Calculated results with some random noise added

monoclinic hafnium(IV) oxide (space group P2<sub>1</sub>/c, monoclinic), (Zr<sub>Hf</sub> + Ta<sub>Hf</sub>) complex
functional: approximate HSE
binding energy (energy cost of separating the pair) for (Ta<sub>Hf</sub>–Zr<sub>Hf</sub>)<sup>0</sup> from Ta<sub>Hf</sub><sup>0</sup> + Zr<sub>Hf</sub><sup>0</sup>: 0.58 eV

wurtzite gallium mononitride (space group P6<sub>3</sub>mc, hexagonal), (V<sub>N</sub> + In<sub>Ga</sub>) complex
functional: approximate HSE
binding energy (energy cost of separating the pair) for (In<sub>Ga</sub>–V<sub>N</sub>)<sup>+3</sup> from In<sub>Ga</sub><sup>0</sup> + V<sub>N</sub><sup>+3</sup>: 0.21 eV

wurtzite AlN (space group P63mc), Ge on Al's site next to Mg on Al's site
functional: approximate HSE
binding energy (energy cost of separating the pair) for neutral pair from neutral constituents: 5.41 eV

monoclinic ZrO2 (space group P21/c), La on Zr's site next to N on O's site
functional: approximate HSE
binding energy (energy cost of separating the pair) for (La<sub>Zr</sub>–N<sub>O</sub>)<sup>0</sup> from La<sub>Zr</sub><sup>-1</sup> + N<sub>O</sub><sup>+1</sup>: 0.75 eV